Neural-network predictions for real and hypothetical materials.

According to ML-r2SCAN+rVV10 with HSE06 band edges, Ru(0001) on KBr(001) (rock salt structure) has a Schottky barrier Φn of 2.16 eV.
According to ML-r2SCAN+rVV10 with HSE06 band edges, an Al3Sc(111)/Y2Si2O7(110) stack has a Schottky barrier Φn of 1.95 eV.
According to ML-r2SCAN+rVV10 with HSE06 band edges, a CuAu(101)/BaWO4(101) stack has a Schottky barrier Φn of 3.13 eV.
At the ML-r2SCAN+rVV10 with HSE06 band edges level, a CuAu(101)/Sr-terminated SrHfO3(010) stack shows a Schottky barrier Φn of 3.04 eV.
At the ML-r2SCAN+rVV10 with HSE06 band edges level, a Ni(111)/YAlO3(001) stack shows a Schottky barrier Φn of 3.55 eV.
At the ML-r2SCAN+rVV10 with HSE06 band edges level, a Co(0001)/YTaO4(−111) stack shows a Schottky barrier Φn of 1.86 eV.
At the ML-r2SCAN+rVV10 with HSE06 band edges level, an In(101)/YAlO3(100) stack shows a Schottky barrier Φn of 2.94 eV.
According to ML-r2SCAN+rVV10 with HSE06 band edges, an Ag(001)/SrMoO4(001) stack has a Schottky barrier Φn of 0.81 eV.
At the ML-r2SCAN+rVV10 with HSE06 band edges level, an Os(0001)/LiYF4(112) stack shows a Schottky barrier Φn of 4.47 eV.
According to ML-r2SCAN+rVV10 with HSE06 band edges, Ru(0001) on Ga2O3(010) (β-gallia structure) has a Schottky barrier Φn of 1.14 eV.
At the ML-r2SCAN+rVV10 with HSE06 band edges level, a Tl(0001)/BaO(110) stack shows a Schottky barrier Φn of 0.67 eV.
At the ML-r2SCAN+rVV10 with HSE06 band edges level, a Rh(001)/WO3(001) stack shows a Schottky barrier Φn of 0.27 eV.
At the ML-r2SCAN+rVV10 with HSE06 band edges level, a Cu3Au(111)/LaScO3(001) stack shows a Schottky barrier Φn of 2.68 eV.
At the ML-r2SCAN+rVV10 with HSE06 band edges level, a TiN(001)/KMgF3(110) stack shows a Schottky barrier Φn of 1.99 eV.
At the ML-r2SCAN+rVV10 with HSE06 band edges level, a Pb(111)/LiYF4(112) stack shows a Schottky barrier Φn of 3.74 eV.
According to ML-r2SCAN+rVV10 with HSE06 band edges, Au(001) on Sc2O3(110) (bixbyite structure) has a Schottky barrier Φn of 3.09 eV.